Approximate values from a learned model for possibly hypothetical materials.

Calculations on Mg13Al2O16 (C2/m) with ML-DFT-r2SCAN (remark: without LO-TO splitting) yield an ω_max(Γ) of 687 cm⁻¹.
With an ML model of the study of a defect (r2SCAN, against HSE06's band edges), we obtain for hydrogen at an interstitial site in LuAG (Lu₃Al₅O₁₂) (remark: further charges may be stable) a defect formation enthalpy at mid-gap EF under the growth conditions most favourable to the defect of 1.45 eV.
Calculations on the Si₀.₈₁₂₅Ge₀.₀₆₂₅Sn₀.₁₂₅/In₀.₇₅Al₀.₂₅As heterojunction on InAs₀.₅P₀.₅(001) with ML-HSE06+SOC (remark: this method failed a lab check) yield a ΔEc (In₀.₇₅Al₀.₂₅As relative to Si₀.₈₁₂₅Ge₀.₀₆₂₅Sn₀.₁₂₅) of 0.17 eV.
With ML-DFT-r2SCAN, we obtain for trigonal Ti₃Mn₄NbCo₁₆ (P31m) a modulus of rigidity of 80 GPa.
With ML-DFT-r2SCAN, we obtain for the Sb₃Ca–amorphous ZrO₂ interface (remark: a learned potential made the glass) a work of separation W_sep without relaxation of 1.47 J/m².
Calculations on rhombohedral GeTe(112̄0) deposited on cubic RuAl(110) with ML-r2SCAN+rVV10 (remark: this method failed a lab check) yield a work of interfacial separation of 2.49 J/m².
Calculations on a (112̄0)-oriented surface of rhombohedral Cs₃AgS₂ (R3̄c) with ML-r2SCAN+rVV10 yield a valence band maximum below the vacuum level of 2.76 eV.
Calculations on trigonal Ba₃NiSb₂O₉ (P3̄m1) with ML-DFT-r2SCAN yield an effective mass of electrons of 0.233 m_e.
Calculations on monoclinic Ca₅P₈ (P2) with ML-r2SCAN+rVV10 yield a formation enthalpy of -1.07 eV/atom.
With ML-DFT-r2SCAN, we obtain for Pr2O3 (C2/m) (temperature: 300) a mean κ_lat at 300 K with no phonon–isotope scattering (r2SCAN phonon BTE) of 2.93 W m-1 K-1.
Calculations on Sr3Ca3HgPd3Au4 (P2/c) with ML-DFT-r2SCAN yield a formation enthalpy of -0.73 eV/atom.
With ML-DFT-r2SCAN, we obtain for Fe2Pd3TaSn2 (Pn-3m) a modulus of rigidity of 35.5 GPa.
Calculations on the Si₀.₀₃₁₂₅Ge₀.₉₆₈₇₅/Zn₀.₀₆₂₅Mg₀.₉₃₇₅S heterojunction on Ge(110) with ML-HSE06+SOC (remark: this method failed a lab check) yield a ΔEc (Zn₀.₀₆₂₅Mg₀.₉₃₇₅S relative to Si₀.₀₃₁₂₅Ge₀.₉₆₈₇₅) of 0.49 eV.
Calculations on orthorhombic Nd₄N₂Te₃ (Pnma) with ML-DFT-HSE06 (remark: 4f levels left out) yield an estimated band gap of 1.56 eV.
Calculations on orthorhombic CeCs₂Se₄ (Imma) with ML-r2SCAN+rVV10 (remark: without LO-TO splitting) yield an ω_max(Γ) of 257 cm⁻¹.
With ML-DFT-r2SCAN, we obtain for tetragonal FeCo₂AlC (P4/mmm) a mean linear CTE at 300 K of 9.3 ppm/K.
Calculations on amorphous S21B79 with ML-r2SCAN+rVV10 (remark: a learned potential made the glass) yield a mass density of 3.78 g/cc.
Calculations on a single silicon impurity atom in cubic Sn (Fd3̄m) with ML-DFT-r2SCAN yield a solution enthalpy referenced to the pure solute element of 0.75 eV.
Calculations on yttrium replacing selenium in rhombohedral MoSe₂ (R3m) (optimal growth conditions for forming the defect) with ML-r2SCAN+rVV10 with HSE06 band edges (remark: further charges may be stable) yield a formation energy with the Fermi level at midgap of 3.39 eV.
With ML-DD-RSH-CAM, we obtain for V on Ga's site in ZnGa3ON3 (P1) (remark: further charges may be stable) a (+/0) donor level above the valence band of 2.01 eV.
With an ML model of a dielectric-dependent hybrid+SOC, we obtain for the β-Al₁.₂₅Ga₀.₇₅O₃/β-Al₁.₅Ga₀.₅O₃ heterojunction on β-Al₁.₅In₀.₅O₃(2̄01) (remark: this method failed a lab check) a ΔEv (β-Al₁.₂₅Ga₀.₇₅O₃ relative to β-Al₁.₅Ga₀.₅O₃) of 0.09 eV.
With ML-DFT-HSE06, we obtain for orthorhombic Mg₃O₂S (Pmm2) an electronic dielectric constant of 3.45.
With ML-r2SCAN+rVV10, we obtain for 66.7ZnO·14.9Al₂O₃·18.4MgO glass (remark: a learned potential made the glass) a mass density of 4.38 g/cc.
With ML-r2SCAN+rVV10, we obtain for a (111̄)-oriented surface of monoclinic SrTh₂Se₅ (P2₁/c) (from the bulk band edges) a valence band maximum below the vacuum level of 5.50 eV.